Neural-network predictions for materials that may not exist:

We ran ML-r²SCAN on the (001) surface of Y2Ni4In3 [Cmce] and found that its γ_surf is 1.3 J m-2.
When the (103) surface of SrZn2P2 [I4/mmm] is calculated with ML-r²SCAN, the γ_surf is 0.5 J m-2.